crystal & space group & functional & vibrational free energy (50 K) [meV/atom] \\
\hline
Ag4 Gd2 O9 Rb2 W1 & No. 5 & ML-DFT-r2SCAN & 46.9 \\
Ba2TiV4GaO15 & I4/mmm & ML-r²SCAN+U & 69.3 \\
O2 Sb2 Te1 & No. 36 & ML-r²SCAN+rVV10 & 37.9 \\
CdFeS4 & P21/c & ML-DFT-r2SCAN & 43.9 \\
Cd2 Nb1 O6 Sc1 & No. 6 & ML-DFT-r2SCAN & 58.6 \\
RbAgTe & P3m1 & ML-DFT-r2SCAN & 12.4 \\
Ba1 Nd2 O6 Ru1 & No. 14 & ML-DFT-r2SCAN & 53.5 \\
ordered HgSn$_{0.5}$Si$_{0.5}$Sb$_{2}$ & No. 82 & ML-r²SCAN+rVV10 & 21.6 \\
Cr2MnSiO6 & P1 & ML-r²SCAN+U & 81.1 \\
ordered IrC$_{3}$Br$_{0.5}$Cl$_{0.5}$O$_{3}$ & No. 5 & ML-r²SCAN+rVV10 & 102.8 \\
Na9 Nb1 O12 V2 & No. 5 & ML-DFT-r2SCAN & 61.1 \\
Ca1 S6 Sr5 & No. 12 & ML-DFT-r2SCAN & 30.5 \\